A neutral Ge vacancy in Na2GeAg (R-3m) (Ge-rich) was studied in ML-r²SCAN, where its formation energy equals 1.3 eV.

Within ML-r²SCAN, neutral V_C in ordered Cs0.5Na0.5C (Pbcm) (C-rich) is found to have a formation energy of 1.5 eV.

Within ML-r²SCAN, a neutral In vacancy in Zr5Ni2Pt3In3As2 (C2) (In-rich) is found to have a formation energy of 3.0 eV.

Within ML-r²SCAN, a neutral Pt vacancy in Pt3Si2 (Cmcm) (Pt-rich) is found to have a formation energy of 1.2 eV.

Neutral V_In in MnInCrS4 (P4122) (In-rich) was studied in ML-r2SCAN+rVV10, where its formation energy equals 3.5 eV.

Within ML-r²SCAN, a neutral Ca vacancy in Ca2Ni4In3 (Cmce) (Ca-rich) is found to have a formation energy of 2.2 eV.

A neutral O vacancy in CoFe2O4 (P31m) (O-rich) was studied in ML-r2SCAN+U, where its formation energy equals 4.0 eV.

Neutral V_Gd in GdSeF (P4/nmm) (Gd-rich) was studied in ML-r²SCAN, where its formation energy equals 9.1 eV.

A neutral Sb vacancy in Sb5O6(PO4) (P212121) (Sb-rich) was studied in ML-r²SCAN, where its formation energy equals 5.0 eV.

Within ML-r²SCAN, neutral V_N in SrSc4N5 (I4/m) (N-rich) is found to have a formation energy of -0.5 eV.

Neutral V_O in LiGaGeO4 (Pnma) (O-rich) was studied in ML-r²SCAN, where its formation energy equals 3.8 eV.

Neutral v_Nb in NbVS4 (Pbcm) (Nb-rich) was studied in ML-r²SCAN, where its formation energy equals 6.1 eV.